Surrogate-model predictions

zinc-blende GaAs, Nb on Ga's site next to P on As's site | estimated HSE06 | association energy for Nb_Ga(+2) + P_As(0) → Nb_Ga–P_As(+2): -0.05 eV
rutile SnO2, H_i-Mn_i pair | surrogate HSE06 | stabilization energy of the pair in H_i(+1) + Mn_i(+3) → H_i–Mn_i(+4): -0.86 eV
β-Ga2O3, Sb_Ga substitutional defect with the As-on-O substitution as its nearest neighbour | ML-HSE06 | binding energy of the complex formed via As_O(+5) + Sb_Ga(+2) → As_O–Sb_Ga(+7): -2.53 eV
HfSiO4 [I41/amd], Al on Hf's site next to P on Si's site | ML-predicted HSE06 | binding energy of the +1 complex: 0.24 eV
polar orthorhombic HfO2, substitutional Cu on the Hf sublattice paired with Sc in place of one Hf atom | estimated HSE06 | complex binding energy, Cu_Hf(+1) + Sc_Hf(0) → Cu_Hf–Sc_Hf(+1): 0.88 eV
Hf0.5Zr0.5O2 in hafnia's polar orthorhombic form, with Hf and Zr in alternate (001) planes, nearest-neighbor pair of sulfur in place of one oxygen atom and indium in place of one hafnium atom | ML-predicted HSE06 | fixed-charge binding energy for In_Hf(-1) + S_O(+4) → In_Hf–S_O(+3): 1.36 eV
monoclinic ZrO2, one Nb atom in place of a host Zr atom as a nearest neighbour of Ag on the Zr sublattice | ML-HSE06 | binding energy when E_F lies at the conduction band's bottom: -0.42 eV
B4 ZnO, Al_Zn substitutional defect and the Mn interstitial on neighbouring sites | estimated HSE06 | charge-conserving binding energy for Al_Zn(+1) + Mn_i(+1) → Al_Zn–Mn_i(+2): -0.57 eV